Surrogate-model predictions for real and hypothetical materials (not first-principles results):

ML-r2SCAN gives amorphous Ge21Si16Te63 (remark: a learned potential made the glass) a low-frequency dielectric constant of 17.0.